Surrogate-model predictions

compound  space group  case  functional  remark  result
rutile TiO2  P42/mnm  Ga on Ti's site next to interstitial Cu  estimated HSE06  -  binding energy (neutral defects, positive = bound) 3.14 eV
monoclinic zirconium dioxide  P2_1/c  Ba on the Zr site adjacent to Sn on the Zr site  ML-HSE06  shallow levels aren't counted  ε(0/+1) − E_v 0.65 eV
germanium-I  -  substitutional P adjacent to Cr at an interstitial site  surrogate HSE06  -  binding energy (P_Ge⁺¹ + Cr_i⁺¹ -> (P_Ge-Cr_i)⁺², positive = bound) -0.19 eV
baddeleyite-type hafnia  -  Mo on the Hf site adjacent to Cu at an interstitial site  ML-estimated HSE06  -  binding energy (Mo_Hf⁺² + Cu_i⁺² -> (Mo_Hf-Cu_i)⁺⁴, positive = bound) -0.78 eV